Estimates, from a fitted model

Columns: ML-estimated highest optical phonon frequency [cm-1]; ML-estimated energy of formation [eV/at.]; ML-estimated melting point [K]; ML-estimated Debye temperature [K]
Ni0.25Co1.75ScSbO6 740, -2.10, 1903, 540
Al2NiSe4 430, -0.88, 1395, 230
Cs2LiGe(CN)6 2100, -0.11, 537, 180
Na4In2NiGe4S14 450, -0.79, 990, 240
KNiC2 1900, 0.15, 1122, 290
Ga4Sb2Se9 290, -0.56, 998, 200
K2Ti4O9 900, -3.10, 1650, 530
Ru0.9Pd0.1Se2 300, -0.53, 1550, 360